Machine-learning estimates, not calculations

According to ML-HSE06, Mo on the Ga sublattice as a nearest neighbour of substitutional Si on the Ga site in β-Ga2O3 has a fixed-charge binding energy for Mo_Ga(+2) + Si_Ga(+1) → Mo_Ga–Si_Ga(+3) of -0.62 eV.

At the surrogate HSE06 level, Pt on the Si sublattice with Sb occupying one Si site as its nearest neighbour in 4H-SiC [P63mc] shows a complex binding energy, Pt_Si(-1) + Sb_Si(+1) → Pt_Si–Sb_Si(0) of 0.39 eV.

According to ML-predicted HSE06, the B_Al-C_Al complex in wurtzite AlN (remark: shallow levels aren't counted) has a E(-1/-3) − E_VBM of 5.06 eV.

According to ML-estimated HSE06, the Ni_Mg substitutional defect paired with a single Zn atom replacing Mg at nearest-neighbour distance in MgO [Fm-3m] has a pair binding energy (Ni_Mg(0) + Zn_Mg(0) → Ni_Mg–Zn_Mg(0)) of 0.17 eV.

According to estimated HSE06, a nearest-neighbor pair of phosphorus substituting for aluminum and a Ge_Al substitution in alpha-Al2O3 has a charge-neutral pair binding energy of 0.92 eV.

At the estimated HSE06 level, the Ag_Si-Se_N pair in orthorhombic Si2N2O (remark: shallow levels aren't counted) shows a transition level above valence band (-1/-2) of 2.96 eV.

At the surrogate HSE06 level, bismuth substituting for silicon next to zirconium substituting for silicon in Si-I shows a fixed-charge binding energy (q = +1) of 0.14 eV.

At the ML-HSE06 level, the 1NN complex of substitutional F on the O site with Lu substituting for Hf in o-HfO2 [Pca21] shows a neutral-state association energy of 5.49 eV.

At the ML-predicted HSE06 level, a nearest-neighbor pair of a Be atom at an interstitial site and Cl on the O site in monoclinic ZrO2 (remark: shallow levels aren't counted) shows a +5/+3 level relative to the VBM of 0.26 eV.

At the ML-predicted HSE06 level, nitrogen replacing an oxygen atom beside lithium in place of one germanium atom in rutile GeO2 shows a fixed-charge binding energy (q = -3) of -0.01 eV.

According to ML-predicted HSE06, a nearest-neighbor pair of O replacing an In atom and a Be atom occupying a Ga site in InGaZnO4 [P2/m] (an ordered alloy) has a binding energy of the pair in charge state 0 of 0.63 eV.

At the surrogate HSE06 level, the nearest-neighbour configuration of Ba at a site normally held by W and substitutional Re on the W site in bulk 2H-WSe2 (remark: shallow levels aren't counted) shows a location of ε(0/-1) above the valence band edge of 0.51 eV.

According to ML-HSE06, a complex of a single S atom replacing Ge and a single Na interstitial at nearest-neighbour separation in diamond-cubic Ge [Fd-3m] has a stabilization energy of the pair in S_Ge(0) + Na_i(+1) → S_Ge–Na_i(+1) of 0.63 eV.

At the ML-HSE06 level, a Be interstitial beside Ba substituting for Si in quartz (SiO2) [P3221] shows a binding energy of the +1 complex of 4.07 eV.

According to ML-estimated DFT (r2SCAN), vanadium migration by the interstitial mechanism in HfSiO4 [I41/amd] (zircon-type, charge +3) has a migration barrier of 0.81 eV.

At the surrogate HSE06 level, the 1NN complex of a single Ni interstitial with a single As atom replacing Ti in rutile TiO2 [P42/mnm] shows a neutral complex dissociation energy of 0.54 eV.

At the ML-estimated HSE06 level, the Mo_In-Sn_In complex in ZB InP (remark: shallow levels aren't counted) shows a location of ε(+3/+2) above the valence band edge of 0.18 eV.

At the surrogate r2SCAN level, vanadium migration by the interstitial mechanism in ZrSiO4 [I41/amd] (zircon-type, charge +5) shows a migration barrier of 0.92 eV.

At the ML-estimated HSE06 level, As at a C site beside Ag in place of one C atom in C [Fd-3m] shows a Fermi-level-dependent binding energy at mid-gap of 2.93 eV.

At the surrogate HSE06 level, a complex of a S_O substitution and Sc replacing an In atom in cubic In2O3 shows a binding energy of the pair in charge state 0 of -0.05 eV.

At the surrogate HSE06 level, W migration by the interstitial mechanism in GaAs [F-43m] (zinc-blende, charge +4) shows a migration barrier of 1.94 eV.

At the ML-predicted HSE06 level, the F_O-La_Y pair in bixbyite Y2O3 (remark: shallow levels aren't counted) shows a transition level for -1/-2 relative to the VBM of 5.62 eV.

According to surrogate HSE06, interstitial H paired with a Na interstitial in wurtzite GaN [P63mc] has a binding energy (positive if they attract) (H_i(+1) + Na_i(+1) → H_i–Na_i(+2)) of -0.22 eV.

According to ML-estimated HSE06, the In_Zn-F_i pair in wurtzite ZnO [P63mc] has a binding energy (positive if they attract) (In_Zn(+1) + F_i(-1) → In_Zn–F_i(0)) of 0.72 eV.